Properties predicted by machine learning for real and hypothetical materials (not first-principles results):

rhombohedral Sr3Th6Nb2BiB6O31 in R-3m, rhombohedral was studied in ML-DFT (r2SCAN), where its electronic permittivity by r2SCAN equals 4.44.
Within ML-HSEsol, cubic Zn3WN4 in P-43m, cubic is found to have a predicted band gap of 3.43 eV.
Within ML-r²SCAN with HSE06 band edges, a H interstitial defect (H_i) in cubic CaSe in Fm-3m, cubic (optimal growth conditions for forming the defect) (remark: further charges may be stable) is found to have a formation energy with Fermi level in mid gap of 2.24 eV.
monoclinic Na5AlO4 in P21/m, monoclinic was studied in ML-DFT (r2SCAN) (remark: without LO-TO splitting), where its highest zone-center phonon equals 743 cm-1.
glassy iron-cobalt-silicon-boron (67 at.% Fe, 10 at.% Co, 6 at.% Si and 17 at.% B) was studied in ML-DFT (r2SCAN) (remark: a learned potential made the glass), where its density equals 7.31 g/cm³.
orthorhombic ordered CaY2Te1.6Se2.4 in Pccm, orthorhombic was studied in ML-r²SCAN+rVV10, where its predicted band gap equals 0.90 eV.
Within ML-r²SCAN with HSE06's shift, Al20.6Ti9.9Hf6.2O63.2 glass (remark: a learned potential made the glass; this method failed a lab check) is found to have a predicted Tauc gap of 4.35 eV.
Within ML-DFT (r2SCAN), Fe in Cu at 650 K is found to have a free energy of segregation to grain boundaries of -0.14 eV.